A fitted model's guesses (not simulated directly)

| compound | symmetry | functional | effective hole mass [mₑ] |
|---|---|---|---|
| TaO₂(OH) | P1, triclinic | ML-DFT-r2SCAN | 2.39 |